Estimates, from a fitted model

For each compound: ML-estimated band-gap energy [electron volts]; ML-estimated average volume per atom [Å³]; ML-estimated melting point T_m [K]
MgLiAsO4: 5.8, 10.78, 1500
Cd0.17Zn0.83S: 3.3, 20.7, 1700
Eu2Be2Sn2OsSe10: 1.1, 24.0, 1200
NaYb(SeO3)2: 3.5, 14.53, 1100
EuZnS4Sn: 2.2, 24.5, 1300
GePdSe: 0.63, 18.44, 1100
Na2TmH12Re: 3.9, 10.02, 690
Fe2Te(PbO2)6: 2.1, 15.26, 1200
Ga0.99Hg0.01Sb0.9Te0.1: 0.70, 28.6, 950
ZnGaAgO3 (P-1): 2.5, 12.72, 1500
PrYbS2Br2: 2.2, 26.8, 1400
Hg0.94Ba0.06I2O6: 3.6, 16.01, 660
Mn3WS6: 1.6, 19.63, 1400
BaFe2N2O: 0.68, 14.81, 1500
WS1.5Se0.5: 1.9, 18.34, 1600
RbAsP2S6: 2.8, 25.1, 720
Mg0.55Mn0.45GeN2: 2.8, 11.98, 1700
Pb3P1.96As0.04S8: 2.4, 24.0, 1000
Ga2Lu2O10PTb: 5.6, 12.09, 2000
Lu0.6Yb0.4VO4: 3.6, 12.93, 2100
Cu1.1Pt0.83Pd0.042Os0.098Bi0.97S2.96: 0.9, 20.4, 1000
Ir0.98Mn0.02S2: 0.9, 16.69, 1600
Nd1.1S0.1Te1.9 (P-3m1, No. 164): 0.65, 30.0, 1700
RbAlBr4: 5.8, 36.1, 560